Estimated by a model fitted to DFT

Crystal & Space group & Case & Theory & Remark & Result \\
\hline
2H-WSe2 & P63/mmc & substitutional C on the Se site and the Co_i defect on neighbouring sites & surrogate HSE06 & - & fixed-charge binding energy (q = +1) 0.5 eV \\
o-HfO2 & Pca21 & Nb_Hf substitution next to a phosphorus atom occupying a hafnium site & estimated HSE06 & - & fixed-charge binding energy for Nb_Hf(0) + P_Hf(-1) → Nb_Hf–P_Hf(-1) 0.34 eV \\
beta-Ga2O3 & C2/m & complex of an In atom occupying a Ga site and substitutional La on the Ga sublattice & ML-predicted HSE06 & - & binding energy with the Fermi level at the conduction band's bottom -0.01 eV \\
Cu2O & - & +1 state of the interstitial N atom, cuprite & ML-r2SCAN & - & energy barrier for diffusion (excluding formation) 1.13 eV \\
tetragonal rutile SnO2 & - & F at a site normally held by O adjacent to a single Si atom replacing Sn & ML-predicted HSE06 & - & binding energy in the neutral charge state 0.43 eV \\
h-BN & - & B on N's site next to Ge on B's site & ML-HSE06 & - & binding energy (positive if they attract) (B_N(0) + Ge_B(+1) → B_N–Ge_B(+1)) 1.38 eV \\
cubic Sc2O3 & - & nearest-neighbor pair of substitutional N on the O sublattice and substitutional Li on the Sc sublattice & ML-predicted HSE06 & shallow levels aren't counted & transition level for -2/-3 relative to the VBM 3.21 eV \\
fluorite CaF2 & - & Mg on Ca's site next to Mn on Ca's site & estimated HSE06 & - & binding energy (attraction positive) for Mg_Ca(0) + Mn_Ca(+1) → Mg_Ca–Mn_Ca(+1) 0.26 eV \\
zinc-blende GaAs & - & Ti on the Ga sublattice and an interstitial F atom on neighbouring sites & surrogate HSE06 & shallow levels aren't counted & thermodynamic 0/-1 level above the valence band 1.05 eV \\
wurtzite GaN & - & potassium on the gallium site beside hafnium on the gallium site & ML-estimated HSE06 & - & reaction energy gain for Hf_Ga(+1) + K_Ga(0) → Hf_Ga–K_Ga(+1) 0.37 eV \\
c-Si & - & first-neighbour pair formed by one Fe atom in an interstitial position and a single Zn atom replacing Si & surrogate HSE06 & - & pair binding energy at total charge -1 1.3 eV \\
In0.5Ga0.5As, with In and Ga in alternate (001) planes (the real alloy is mostly random) & - & Al on the In site paired with a N interstitial & ML-HSE06 & - & binding energy (Fermi level at mid-gap) 0.46 eV \\
monoclinic zirconium dioxide & - & complex of a Ca-for-Zr substitution and the vanadium interstitial & estimated HSE06 hybrid DFT & - & complex binding energy for (Ca_Zr-vanadium_i)^{0} from Ca_Zr^{2-} + vanadium_i^{2+} (energy released on pairing) 1.28 eV \\
wurtzite ZnO & P63mc & Cl on O's site next to In on Zn's site & estimated HSE06 & - & binding energy in the neutral charge state -0.79 eV \\
c-In2O3 & - & complex of S at a site normally held by O and one Zr atom in place of a host In atom at nearest-neighbour separation & ML-HSE06 & shallow levels aren't counted & energy of the +7/+5 transition above the valence band top 0.53 eV \\
4H-SiC & P63mc & P_C substitution beside substitutional In on the C sublattice & surrogate HSE06 & shallow levels aren't counted & energy of the +2/+1 transition above the valence band top 0.69 eV \\
diamond & - & tin replacing a carbon atom beside gallium on the carbon site & ML-estimated HSE06 & - & charge-conserving binding energy for Ga_C(+1) + Sn_C(0) → Ga_C–Sn_C(+1) 3.21 eV \\
low quartz (SiO2) & - & 1NN complex of one F atom in place of a host O atom with the Na_i defect & ML-HSE06 & - & binding energy of the pair in charge state 0 1.71 eV \\
diamond-cubic Ge & Fd-3m & complex of a C_Ge substitution and an extra, interstitial beryllium atom & ML-estimated HSE06 & - & binding energy, neutral complex from neutral partners 0.95 eV \\
HfZrO4 & Pc & complex of carbon substituting for zirconium and fluorine on the oxygen site, an ordered alloy & ML-predicted HSE06 & - & binding energy of the complex formed via C_Zr(-2) + F_O(+1) → C_Zr–F_O(-1) 1.01 eV \\
YOF & R-3m & Pd migration by the interstitial mechanism, rhombohedral, charge 0 & ML-estimated HSE06 & - & migration energy 1.22 eV \\
zinc-blende SiGe & F-43m & gallium replacing a silicon atom next to interstitial sodium, an ordered alloy & ML-estimated HSE06 & - & stabilization energy of the pair in Ga_Si(-1) + Na_i(+1) → Ga_Si–Na_i(0) 0.44 eV \\
zinc-blende ZnS & - & S on Zn's site next to a vacancy of S & ML-predicted HSE06 & - & energy gain upon S_Zn(-1) + v_S(0) → S_Zn–v_S(-1) 1.77 eV \\
zinc-blende ZnTe & - & substitutional F on the Te site in the first coordination shell of one C atom in an interstitial position & ML-HSE06 & - & pair binding energy (F_Te(+1) + C_i(-1) → F_Te–C_i(0)) 1.67 eV \\